orthorhombic BiNbO4 (space group #52)
functional: ML-r²SCAN+U and HSE06
static relative permittivity: 46.5

monoclinic Sr18NiGe8O36 (space group #12)
functional: ML-DFT-r2SCAN
static relative permittivity: 20.3

glassy Se0.55Te0.29As0.08Si0.08
functional: ML-DFT-HSE06
remark: a learned potential made the glass
predicted E_gap (excl. tail states): 1.78 eV

monoclinic CaCuNbO4 (space group #12)
functional: ML-DFT-r2SCAN
G-modulus: 27.4 GPa